Surrogate-model predictions

crystal	system	theory	result
wurtzite AlN	mobile interstitial Pd, q = +1	ML-predicted r2SCAN	migration enthalpy 0.92 eV
4H-SiC	C atom at an interstitial site beside Bi at a Si site	estimated HSE06	energy released by the reaction Bi_Si(+1) + C_i(0) → Bi_Si–C_i(+1) 0.1 eV